Surrogate-model predictions

When F-43m YPtSb(110) on R-3m RbTmS2(10-11) is calculated with estimated r2SCAN+rVV10, the interfacial work of separation is 0.98 J m⁻².
When a LuMg(100) [Pm3̄m]/Ni₂Si(001) [Pnma] junction is calculated with estimated r2SCAN+rVV10, the interfacial work of separation is 4.27 J m⁻².
We ran estimated r2SCAN+rVV10 on Pm-3m LaCd(110) on P63/mmc Ta2GaC(0001) and found that its interfacial work of separation is 3 J m⁻².
When Pbcn Mo2C(010) on I4/mcm V5Si3(101) is calculated with estimated r2SCAN+rVV10, the interfacial work of separation is 5.44 J m⁻².
When a Cr₅B₃(101) [I4/mcm]/Hf₅Si₃(101̄0) [P6₃/mcm] junction is calculated with estimated r2SCAN+rVV10, the interfacial work of separation is 4.87 J m⁻².
When a Lu(101̄1) [P6₃/mmc]/MgTa₂O₆(100) [P4₂/mnm] junction is calculated with estimated r2SCAN+rVV10 (remark: this method failed a lab check: work of separation), the interfacial work of separation is 2.37 J m⁻².
We ran estimated r2SCAN+rVV10 on an Ir₄Si₅(001) [P2₁/m]/TiB₂(0001) [P6/mmm] junction and found that its interfacial work of separation is 5.17 J m⁻².
When a FeAl₃Si₂(001) [Pbcn]/CaHBr(001) [P4/nmm] junction is calculated with estimated r2SCAN+rVV10 (remark: this method failed a lab check: work of separation), the interfacial work of separation is 0.26 J m⁻².
When Cu3Au(111) on Ti5Si3(10−10) (Mn5Si3 structure) is calculated with estimated r2SCAN+rVV10 (remark: this method has passed no lab check, and failed one on pairs that react), the interfacial work of separation is 3.23 J m⁻².
We ran estimated r2SCAN+rVV10 on Pm-3m TbZn(100) on Fm-3m Pt(100) and found that its interfacial work of separation is 5.17 J m⁻².
We ran estimated r2SCAN+rVV10 on a VRh₃(110) [Pm3̄m]/LiBr(100) [Fm3̄m] junction (remark: this method failed a lab check: work of separation) and found that its interfacial work of separation is 0.86 J m⁻².
When a Rh(100) [Fm3̄m]/Ba₂HfS₄(101) [I4/mmm] junction is calculated with estimated r2SCAN+rVV10 (remark: this method failed a lab check: work of separation), the interfacial work of separation is 2.34 J m⁻².
When a LiGa(110) [Fd3̄m]/LuRh₂(110) [Fd3̄m] junction is calculated with estimated r2SCAN+rVV10, the interfacial work of separation is 2.9 J m⁻².
We ran estimated r2SCAN+rVV10 on a TmMg(110) [Pm3̄m]/PrMg(100) [Pm3̄m] junction and found that its interfacial work of separation is 1.71 J m⁻².
We ran estimated r2SCAN+rVV10 on F-43m BeSe(110) on Pna21 ZnSiN2(010) and found that its interfacial work of separation is 0.78 J m⁻².
When Sr(001) in contact with NiGe(111) is calculated with estimated r2SCAN+rVV10 (remark: this method has passed no lab check, and failed one on pairs that react), the interfacial work of separation is 1.8 J m⁻².
We ran estimated r2SCAN+rVV10 on a Ru₅Si₃(110) [Pbam]/MgI₂(0001) [P3̄m1] junction (remark: this method failed a lab check: work of separation) and found that its interfacial work of separation is 0.52 J m⁻².
When P63/mmc Ti3Al(0001) on Pm-3m SrTl(111) is calculated with estimated r2SCAN+rVV10, the interfacial work of separation is 2.36 J m⁻².
We ran estimated r2SCAN+rVV10 on a NbRu(101) [P4/mmm]/GeF₂(011) [P2₁2₁2₁] junction (remark: this method failed a lab check: work of separation) and found that its interfacial work of separation is 1.9 J m⁻².
When I4/mmm NbPd3(112) on P42/mnm MoO2(100) is calculated with estimated r2SCAN+rVV10, the interfacial work of separation is 2.28 J m⁻².
When an YCu₅(101̄0) [P6/mmm]/PrOCl(001) [P4/nmm] junction is calculated with estimated r2SCAN+rVV10 (remark: this method failed a lab check: work of separation), the interfacial work of separation is 0.69 J m⁻².
We ran estimated r2SCAN+rVV10 on a Nb₅B₆(010) [Cmmm]/TaAs₂(201̄) [C2/m] junction and found that its interfacial work of separation is 3.68 J m⁻².
We ran estimated r2SCAN+rVV10 on a Pt(110) [Fm3̄m]/SrHfO₃(010) [Pnma] junction (remark: this method failed a lab check: work of separation) and found that its interfacial work of separation is 2.06 J m⁻².
When a Pt₂Si(101) [I4/mmm]/Nd₂S₃(101) [Pnma] junction is calculated with estimated r2SCAN+rVV10 (remark: this method failed a lab check: work of separation), the interfacial work of separation is 1.09 J m⁻².
We ran estimated r2SCAN+rVV10 on an Au(100) [Fm3̄m]/RbLaS₂(101̄4) [R3̄m] junction (remark: this method failed a lab check: work of separation) and found that its interfacial work of separation is 0.93 J m⁻².
We ran estimated r2SCAN+rVV10 on an Au₂O₃(110) [Fdd2]/Ge(110) [Fd3̄m] junction and found that its interfacial work of separation is 3.72 J m⁻².
We ran estimated r2SCAN+rVV10 on P63/mmc Er(0001) on C2/m CoGe(001) and found that its interfacial work of separation is 4.11 J m⁻².
We ran estimated r2SCAN+rVV10 on Pa-3 PdAs2(110) on P-4m2 AlInAs2(100) [zincblende (110)] (remark: this method failed a lab check: work of separation) and found that its interfacial work of separation is 1.43 J m⁻².
When Fm-3m NiSi2(111) on P4/mmm MnPt(110) is calculated with estimated r2SCAN+rVV10, the interfacial work of separation is 3.19 J m⁻².
We ran estimated r2SCAN+rVV10 on a TiN(100) [Fm3̄m]/ThOSe(001) [P4/nmm] junction (remark: this method failed a lab check: work of separation) and found that its interfacial work of separation is 0.89 J m⁻².
We ran estimated r2SCAN+rVV10 on a CdTe(100) [F4̄3m]/TiO₂(100) [P4₂/mnm] junction and found that its interfacial work of separation is 0.38 J m⁻².
When a RbSmO₂(101̄4) [R3̄m]/YScO₃(100) [Pnma] junction is calculated with estimated r2SCAN+rVV10, the interfacial work of separation is 1.1 J m⁻².